Machine-learning estimates, not calculations

θ-Al2O3, single Li interstitial paired with C at a site normally held by O at nearest-neighbour distance by estimated HSE06 (remark: shallow levels aren't counted) → ε(+3/+1) above the valence band maximum 1.71 eV
beta-Ga2O3 in C2/m, S occupying one O site directly beside Nb on the Ga sublattice by surrogate HSE06 (remark: shallow levels aren't counted) → thermodynamic +2/+1 level above the valence band 2.71 eV
ZnO in P63mc, indium migration by the vacancy mechanism, wurtzite, on Zn's site, paired with a vacancy of Zn, charge -1 by ML-estimated HSE06 → migration barrier 1.22 eV
diamond cubic Si in Fd-3m, Te on the Si sublattice and the Pd-on-Si substitution side by side by surrogate HSE06 (remark: shallow levels aren't counted) → ε(+1/0) − E_V 0.69 eV
zinc-blende BAs, P_As-As_i complex by ML-predicted HSE06 (remark: shallow levels aren't counted) → 0/-1 level relative to the VBM 1.07 eV
4H-SiC, interstitial Ru atoms with charge +1 by estimated r2SCAN → diffusion barrier 2.35 eV
monoclinic HfO2, first-neighbour pair formed by Na on the Hf sublattice and Fe at an interstitial site by ML-HSE06 (remark: shallow levels aren't counted) → charge transition level (0/-1) below the conduction band minimum 2.95 eV
α-quartz GeO2 in P3121, Si_Ge-Li_i pair by ML-predicted HSE06 (remark: shallow levels aren't counted) → +1/-1 level, VBM-referenced 4.84 eV